Surrogate-model predictions

At the surrogate HSE06 level, the Co_i-H_i pair in 4H-SiC (remark: shallow levels aren't counted) shows an energy of the +2/+1 transition above the valence band top of 1.11 eV. At the surrogate HSE06 level, the Al_Ge-C_O complex in rutile GeO2 shows an equilibrium binding energy at the valence band's top of 2.58 eV. At the estimated HSE06 level, the first-neighbour pair formed by the W-on-Hf substitution and K substituting for Hf in HfZrO4 in Pc (an ordered alloy) (remark: shallow levels aren't counted) shows a ε(-4/-5) − E_V of 5.31 eV. According to estimated HSE06, the Si_Hf substitutional defect paired with Mo occupying one Hf site at nearest-neighbour distance in monoclinic HfO2 (remark: shallow levels aren't counted) has a +2/+1 level relative to the VBM of 2.91 eV. According to ML-predicted HSE06, P replacing a C atom paired with a Mn interstitial in C in Fd-3m (remark: shallow levels aren't counted) has a thermodynamic +2/+1 level above the valence band of 2.47 eV. According to ML-estimated r2SCAN, vacancy-mediated Nb diffusion in In2O3 in Ia-3 (bixbyite, on In's site, paired with a vacancy of In, charge -2) has a migration barrier of 2.81 eV. According to ML-predicted HSE06, Fe on Al's site next to Zn on Al's site in w-AlN (remark: shallow levels aren't counted) has a CBM-referenced depth of ε(+1/0) of 5.37 eV. At the ML-estimated r2SCAN level, Cu_La + V_La complex [-5] in hexagonal La2O3 shows a migration barrier of 1.36 eV. At the estimated HSE06 level, a Mg atom occupying a W site next to S at a W site in 2H-WS2 (remark: shallow levels aren't counted) shows a transition level above valence band (-2/-3) of 1.19 eV. According to estimated HSE06, one H atom in an interstitial position next to the Li interstitial in β-Ga2O3 has a binding energy (positive if they attract) (H_i(+1) + Li_i(+1) + 2 e⁻ → H_i–Li_i(0)) of 0.03 eV. At the ML-r2SCAN level, Ga migration by the interstitial mechanism in InP in F-43m (zinc-blende, charge -1) shows a migration barrier of 1.07 eV. According to ML-HSE06, the Hf_Zn-Li_Zn complex in zinc-blende ZnSe has a reaction energy gain for Hf_Zn(+1) + Li_Zn(-1) → Hf_Zn–Li_Zn(0) of 0.45 eV. According to ML-HSE06, Si on the Ga sublattice immediately neighbouring S at a site normally held by O in InGaZnO4 in P2/m (an ordered alloy) has a binding energy (Fermi level at the conduction band's bottom) of -0.19 eV. According to ML-estimated HSE06, a Mg_Al substitution beside Fe at an Al site in α-Al2O3 (remark: shallow levels aren't counted) has a +2/+1 level relative to the VBM of 0.16 eV. At the ML-estimated HSE06 level, Hf on Zr's site next to interstitial Cl in monoclinic ZrO2 shows a binding energy (positive if they attract) (between neutral defects) of 0.03 eV. At the ML-predicted HSE06 level, the 1NN complex of Zn substituting for Si with In substituting for Si in diamond cubic Si shows a Fermi-level-dependent binding energy at mid-gap of 0.84 eV. At the estimated HSE06 level, Ca on Sn's site next to Sb on Sn's site in rutile SnO2 in P42/mnm shows a E_B (neutral) of 2.69 eV. According to surrogate r2SCAN, Re migration by the interstitial mechanism in ZrSiO4 in I41/amd (zircon-type, charge 0) has a migration enthalpy of 0.83 eV. At the ML-estimated HSE06 level, a complex of chlorine in place of one arsenic atom and oxygen replacing an arsenic atom in B3 AlAs shows a complex binding energy for total charge +1 of 1.38 eV. At the ML-estimated r2SCAN level, interstitial vanadium diffusion in molybdenum(IV) sulfide in P63/mmc (bulk 2H, 2+ charge state) shows a migration barrier of 1.42 eV. According to ML-predicted HSE06, Si_Ga with a neighbouring V_Ga in charge state -2 in GaP (zinc-blende) has a migration energy of 2.69 eV. According to ML-estimated HSE06, the nearest-neighbour configuration of Sn on the Zn sublattice and C on the Zn sublattice in wurtzite ZnO has a binding energy (positive if they attract) (between neutral defects) of 1.25 eV. According to estimated HSE06, a nearest-neighbor pair of a fluorine atom at an interstitial site and a cobalt interstitial in wurtzite BeO in P63mc (remark: shallow levels aren't counted) has a +1/0 level relative to the VBM of 4.51 eV. According to ML-r2SCAN, the interstitial Ru atom [+1] in LiTaO3 in R3c (rhombohedral) has a migration barrier of 1.8 eV.